# A fitted model's guesses

crystal, space group, system, theory, remark, result
KRb2Ag3N6O18, P-4, -, ML-r2SCAN, without LO-TO splitting, ω_max(Γ) 1484 cm⁻¹
PaBr4F, I4/m, point defect F_i, ML-HSE06, further charges may be stable, (1-/0) level relative to the valence band maximum 1.2 eV
stack of two Pt2KS3 monolayers, -, -, ML-r2SCAN+rVV10, this method failed a lab check, interfacial work of separation 0.39 J/m²
silver(110) on silver chloride (100), -, -, ML-r2SCAN+rVV10, this method failed a lab check, separation work 1.1 J/m²
monoclinic zirconia(110)/RbErO2(0001), -, -, ML-r2SCAN+rVV10 with HSE06 band edges, 4f levels left out, VBO (ZrO2 relative to RbErO2) -4.0 eV
Cs3Am2Bi4Br16Cl8, C2/m, -, ML-r2SCAN, -, estimated E_gap 0.0 eV
tungsten carbide (10-10) on top of cadmium tin phosphide (110), -, -, ML-r2SCAN+rVV10 with HSE06 band edges, this method failed a lab check, n-SBH 0.0 eV
BaSr2Ga, Cmcm, -, ML-r2SCAN, -, intraband plasma frequency 1.5 eV
Ag2Ga2SeS3, C2, point defect Fe_Ga, ML-HSE06, further charges may be stable, (0/1+) level relative to the valence band maximum 0.0 eV
zirconium disulfide (0001)/cubic lanthanum oxide (110), -, -, ML-r2SCAN+rVV10 with HSE06 band edges, -, VBO (ZrS2 relative to La2O3) -0.5 eV
"a-In–Zn–Ge–O (18.1 at.% In, 14.4 at.% Zn, 8.6 at.% Ge and 58.8 at.% O)", -, -, ML-r2SCAN+rVV10, a learned potential made the glass, formation energy E_f -1.7 eV atom⁻¹
MgAlPS, R3m, "Al_i diffusion, ion charge: 2, path: the easiest", ML-HSE06 on a learned potential's paths, -, migration energy 1.2 eV
rhenium(0001) deposited on lanthanum oxybromide (001), -, -, ML-r2SCAN+rVV10 with HSE06 band edges, -, n-SBH 1.4 eV
amorphous Si0.58B0.19Sr0.19Al0.04O1.69, -, -, ML-r2SCAN with HSE06's shift, a learned potential made the glass; this method failed a lab check, estimated optical gap E_opt from Tauc extrapolation 6.8 eV
lead(110)/single-layer bismuth telluride junction, -, -, ML-r2SCAN+rVV10, -, work per unit area to rigidly separate the interface 0.5 J/m²
Nb6V4FeRh27, P-31m, -, ML-r2SCAN, -, intrinsic resistivity at 300 K 27 μΩ-cm
Ra15PbO4F24, Cm, (010) face, ML-r2SCAN, -, surface formation energy 0.4 J/m²
Pt2NiGe, I4/mcm, -, ML-r2SCAN, -, compression modulus 218 GPa
LaAlGeTe, P1, -, ML-r2SCAN+rVV10, -, compression modulus 53 GPa
scandium(III) selenide (001) on SrBi2O4(100), -, -, ML-r2SCAN+rVV10, this method failed a lab check, separation work 0.6 J/m²
copper(111) deposited on lanthanum scandate (010), -, -, ML-r2SCAN+rVV10 with HSE06 band edges, -, n-SBH 3.3 eV
Sr2ZnRhO6, P2_1/c, temperature: 300, ML-r2SCAN, -, "Tr(κL)/3 of the isotopically pure material at 300 K (BTE, r2SCAN functional) 2.4 W/m·K"
Pb8Zn(BO3)6, R-3, temperature: 300, ML-r2SCAN, -, "Tr(κL)/3 of the isotopically pure material at 300 K (BTE, r2SCAN functional) 0.8 W/m·K"
Y4As2Se3, C2, -, ML-HSE06, -, estimated E_gap 0.9 eV